* BaAuSbSe3 (P21/m), at 300 K: ML-r²SCAN+rVV10 lattice thermal conductivity without isotope scattering 0.75 W/mK
* Ho2CdS4 (Pnma), evaluated at temperature T = 300 K: ML-DFT-r2SCAN lattice thermal conductivity without isotope scattering 3.04 W/mK
* CaCdSe2 (P63/mmc), evaluated at temperature T = 300 K: ML-r²SCAN+rVV10 lattice thermal conductivity without isotope scattering 2.13 W/mK
* Nd6BeTl2SnTe13 (P2), temperature: 300: ML-r²SCAN+rVV10 isotopically pure average lattice thermal conductivity at 300 K (r2SCAN, BTE) 0.44 W/mK
* ZnOCl (P4/nmm): ML-DFT-r2SCAN isotopically pure average lattice thermal conductivity at 300 K (r2SCAN, BTE) 3.9 W/mK
* Be2SnF8 (Pbam), at 300 K: ML-DFT-r2SCAN lattice thermal conductivity without isotope scattering 2.04 W/mK
* AlGaTeO4 (I4/m), temperature: 300: ML-r²SCAN+rVV10 isotopically pure average lattice thermal conductivity at 300 K (r2SCAN, BTE) 12.9 W/mK
* Ni2B2O5 (C2), temperature: 300: ML-DFT-r2SCAN isotopically pure average lattice thermal conductivity at 300 K (r2SCAN, BTE) 9.0 W/mK